Approximate values: calculated results with some random noise added.

In approximate r2SCAN, the binding energy (La_Zr^{-} + Sc_Zr^{-} -> (La_Zr-Sc_Zr)^{2-}, energy cost of separating the pair) associated with the La-Sc pair (La_Zr–Sc_Zr) in m-zirconia is 0.0 eV.
The approximate r2SCAN data give the binding energy (In_Ge^{-} + F_i^{+} -> (In_Ge-F_i)^{0}, energy cost of separating the pair) for the In-F pair (In_Ge–F_i) in alpha-germanium as 0.4 eV.
Next is N on O's site next to Na on Mg's site in MgO (Fm-3m), where approximate PBE0 puts the binding energy (N_O^{+} + Na_Mg^{-} -> (N_O-Na_Mg)^{0}, energy cost of separating the pair) at about 0.7 eV.
The binding energy (Fermi energy at mid-gap, energy cost of separating the pair) that approximate HSE06 assigns to the Ga-Nb pair (Ga_Ti–Nb_Ti) in rutile titanium dioxide (P42/mnm, No. 136) (remark: sensitive to the host's soft mode) is about 0.15 eV.
In this work, the binding energy (Fermi energy at the valence band edge, energy cost of separating the pair) for Be on Ga's site next to Be on Ga's site in wurtzite GaN (P63mc) (remark: the host may rearrange around Be_Ga–Be_Ga(+1)) at the approximate HSE06 level is 1.0 eV.
The predicted binding energy (Fermi energy at the valence band edge, energy cost of separating the pair) for Sc on Ga's site next to Sn on Ga's site in wurtzite GaN (P63mc), using approximate HSE06, is -0.10 eV.
The value we adopt for the approximate r2SCAN binding energy (Ge_Ga^{+} + Mn_Ga^{-} -> (Ge_Ga-Mn_Ga)^{0}, energy cost of separating the pair) of the Ge-Mn pair (Ge_Ga–Mn_Ga) in wurtzite gallium nitride (P63mc, No. 186) is 0.32 eV.
For N on P's site next to a vacancy of In in zinc-blende InP (F-43m) (remark: N_P–v_In(+3) can rearrange into a lower defect; the host may rearrange around N_P–v_In(+3); N_P–v_In can rearrange into a lower defect; v_In(0) can rearrange into a lower defect; the host may rearrange around v_In(0); v_In can rearrange into a lower defect), approximate HSE06 gives the binding energy (N_P^{0} + V_In^{0} + 3 h⁺ -> (N_P-V_In)^{3+}, energy cost of separating the pair) as 1.8 eV.
According to approximate HSE06, the binding energy (Fermi energy at mid-gap, energy cost of separating the pair) for the Mg-Mg pair (Mg_Si–Mg_Si) in 4H-silicon carbide (P63mc, No. 186) (remark: Mg_Si–Mg_Si can rearrange into a lower defect) equals about -0.88 eV.
The binding energy (N_O^{+} + V_Al^{0} -> (N_O-V_Al)^{+}, energy cost of separating the pair) for the N-vacancy pair (N_O–V_Al) in theta-alumina (remark: N_O–v_Al can rearrange into a lower defect), according to approximate PBE0, is about 4.74 eV.
The approximate HSE06 functional places the binding energy (Fermi energy at the conduction band edge, energy cost of separating the pair) for Hf on Ge's site next to a vacancy of O in alpha-quartz GeO2 (P3121) at -0.4 eV.
Here the binding energy (N_O^{-} + V_Al^{3-} -> (N_O-V_Al)^{4-}, energy cost of separating the pair) for the N-vacancy pair (N_O–V_Al) in theta-alumina (remark: N_O–v_Al(-4) may not be converged; N_O–v_Al can rearrange into a lower defect; v_Al(-3) may not be converged) is given by approximate PBE0 as about -1.7 eV.
The binding energy (Fermi level at the host's own trapped hole's level, energy cost of separating the pair) that approximate HSE06 assigns to Si on In's site next to interstitial O in bixbyite In2O3 (Ia-3) is 0.33 eV.
For the N-P pair (N_O–P_Ge) in α-quartz germanium dioxide (P3121, No. 152), the binding energy (N_O^{0} + P_Ge^{+} -> (N_O-P_Ge)^{+}, energy cost of separating the pair) expected from approximate r2SCAN is -0.16 eV.
Our approximate PBE0 estimate of the binding energy (Mg_Sc^{0} + H_i^{+} -> (Mg_Sc-H_i)^{+}, energy cost of separating the pair) for the Mg-H pair (Mg_Sc–H_i) in cubic scandium oxide is 0.7 eV.
Using approximate HSE06, we find that the binding energy (H_i^{-} + H_i^{+} -> (H_i-H_i)^{0}, energy cost of separating the pair) for the H-H pair (H_i–H_i) in wurtzite beryllium oxide (P63mc, No. 186) is about 2.56 eV.
